Surrogate-model predictions

| Formula | Functional | Work per unit area to separate the interface into two free surfaces [J m-2] |
|---|---|---|
| NiS (11-20) with a Ni3B (011) overlayer | ML-predicted r2SCAN+rVV10 | 2.55 |
| Ag3PS4 (100) with a ThSiO4 (100) overlayer | ML-predicted r2SCAN+rVV10 | 0.78 |